Estimates for ideal, clean interfaces

Crystal  Method  Remark  Work of separation [J/m²]
P63/mmc Ti2AlC(0001) on I4/mmm NbPd3(101)  ML-predicted r2SCAN+rVV10  -  4.37
P63/mcm Hf5Si3(0001)/I-42m Ag2BaGeS4(100) interface  ML-predicted r2SCAN+rVV10  this method failed a lab check: work of separation  2.4
Nb(110)–Mg-terminated MgB2(0001) interface  ML-predicted r2SCAN+rVV10  this method has passed no lab check, and failed one on pairs that react  2.86
4H SiC(10-10)/Cmcm CsCuO(010) interface  ML-predicted r2SCAN+rVV10  -  0.78
In(101)–O-terminated PtCoO2(01−11) interface  ML-predicted r2SCAN+rVV10  this method has passed no lab check, and failed one on pairs that react  2.06
Pnma GeS(001)/Fm-3m BaF2(110) interface  ML-predicted r2SCAN+rVV10  -  0.21
Ia-3 In2O3(110)/R-3m B(11-20) interface  ML-predicted r2SCAN+rVV10  -  2.45
Pm-3m PbTiO3(100) on P4/nmm ThOSe(001)  ML-predicted r2SCAN+rVV10  -  0.8
Pm-3n Mo3Ge(111) on P63/mmc Hf2S(10-10)  ML-predicted r2SCAN+rVV10  -  3.09
Pm-3n Mo3Si(100)/Pm-3m Ca3SnO(100) interface  ML-predicted r2SCAN+rVV10  this method failed a lab check: work of separation  1.72
P63cm YInO3(10-10)/Pnnm CaCl2(100) interface  ML-predicted r2SCAN+rVV10  -  0.66
P63/mcm Hf5Al3N(10-10)/Pm-3m PrHg(100) interface  ML-predicted r2SCAN+rVV10  -  2.5